# Learned estimates of DFT results for known or invented materials

compound; symmetry; system; method; remark; result
BaV2F8; C2/m; -; ML-r²SCAN; -; mean electron effective mass 25 electron masses
amorphous Bi67W33 oxynitride with 71% N; -; -; ML-r²SCAN+rVV10; a learned potential made the glass; Young's modulus 56 GPa
LaRh3 deposited on Ge(110); -; -; ML-r²SCAN with HSE06 band edges; this method failed a lab check; electron barrier 0.6 eV
CaSnGe; Cmcm; Sn and Ca on each other's sites, charge: 0; ML-r²SCAN; -; energy to exchange two nearby atoms 1.3 eV
glassy Ge0.42Ti0.25Ga0.26Pb0.07O1.8; -; -; ML-r²SCAN with HSE06's shift; "a learned potential made the glass; this method failed a lab check"; predicted Tauc gap 4.4 eV
BiGeS4; P-3; Mg on Bi's site; ML-r²SCAN+rVV10 with HSE06 band edges; further charges may be stable; transition level above valence band (+1/0) 0.4 eV
CaAgPt; P-62m; -; ML-r²SCAN; -; formation energy -0.6 eV per atom
hexagonal BaNiO3(10-10) with an antiperovskite Ti3InN(100) overlayer; -; -; ML-r²SCAN+rVV10 with HSE06 band edges; this method failed a lab check; electron barrier 0.6 eV
Cs2Na2H12Ir2Pb; C2; -; ML-r²SCAN; -; formation energy -0.3 eV per atom
(210)-oriented Ho3GaP surface; Pm-3m; -; ML-r²SCAN; -; surface energy 1.2 J/m²
TeSeO4; P21; -; ML-HSE06, on the structure from r²SCAN+rVV10; -; electronic permittivity in HSE06 4.2
monolayer BiOCl on Pb(110); -; -; ML-r²SCAN+rVV10 with HSE06 band edges; this method failed a lab check; electron barrier -0.3 eV
cubic BP(111)B/hexagonal GaN(11-20) heterojunction; -; -; ML-r²SCAN+rVV10 with HSE06 band edges; -; valence offset (film less substrate) 1.7 eV
glassy Ga0.82Hf0.14Sn0.04O1.59; -; -; ML-r²SCAN+rVV10; a learned potential made the glass; Young's modulus 123 GPa
(10-10)-oriented Ca2In9Sn3Bi2 surface; P63mc; -; an ML model of the study of adsorption in HSE06 (starting from r²SCAN's structures); -; adsorption energy of OH by HSE06 -0.7 eV
Mg8Au2In; C2/m; -; ML-r²SCAN; -; predicted band gap 0.0 eV
cubic CaO(100) on a rock-salt CdO(100) substrate; -; -; ML-r²SCAN+rVV10; this method failed a lab check; work of separation 0.8 J/m²
(01-12)-oriented NaTcO2 surface; R-3m; -; ML-r²SCAN; -; work function 3.0 eV
MgCdSe2; P-4m2; -; ML-HSEsol; -; electronic permittivity 5.1
a-GeO2/GaN stack; -; -; ML-r²SCAN with hybrid band edges; "a learned potential made the glass; this method failed a lab check"; electron barrier 0.9 eV
Ce2N2Se; I4/mmm; -; ML-r²SCANh; without LO-TO splitting; highest zone-center phonon frequency 540 cm⁻¹
Y2Ag2TeSe3; Cm; -; ML-r²SCAN+rVV10, with HSE06's ε∞; -; static dielectric constant 16
Pna21 ZnCl2(010) on P213 ZrOS(110); -; -; ML-r²SCAN+rVV10 with HSE06 band edges; -; valence offset (film less substrate) -1.3 eV
In5AsPtSe11; P21; -; ML-r²SCAN+rVV10; -; static dielectric constant 14
Li2Sr3CuAs3; Cmcm; -; ML-r²SCAN+rVV10; -; formation energy -1.1 eV per atom
Nd6Rh13Zn4; Im-3m; -; ML-r²SCAN; -; shear modulus 48 GPa
Mg5GeAu6; Cmme; Mg and Ge on each other's sites, charge: 0; ML-r²SCAN; -; energy to exchange two nearby atoms -0.1 eV
a-Ti0.5Al0.5O1.07N0.46/GaN stack; -; -; ML-r²SCAN with hybrid band edges; "a learned potential made the glass; this method failed a lab check"; electron barrier 0.7 eV
Mg5Ba2O7; R-3m; -; ML-HSE06 with spin-orbit coupling where it matters, over all directions; -; mean electron effective mass 0.6 electron masses
monolayer ZrSe3 on VN(100); -; -; ML-r²SCAN+rVV10 with HSE06 band edges; this method failed a lab check; electron barrier 0.4 eV
crystalline Ta3LaN4 on amorphous Al2O3; -; -; ML-r²SCAN; "a learned potential made the glass; this method failed a lab check"; effective work function 3.9 eV
largely disordered LaRe on amorphous Al2O3 with 7 O/nm² between them; -; -; ML-r²SCAN; "a learned potential made the glass; this method failed a lab check"; effective work function 3.0 eV